{"formula": "Au2CoGa2Mg3Sr2S10", "sg": "Cm, #8", "xc": "ML-TASK", "predicted E_gap [eV]": 1.2}
{"formula": "NaBaPO4", "sg": "Pnma", "xc": "ML-r²SCAN+rVV10", "predicted E_gap [eV]": 5.8}
{"formula": "SAuF", "sg": "Pnma, #62", "xc": "ML-r²SCAN+rVV10", "predicted E_gap [eV]": 1.2}
{"formula": "Rb3Au2TlBi2", "sg": "Pm", "xc": "ML-r²SCAN+rVV10", "predicted E_gap [eV]": 0.4}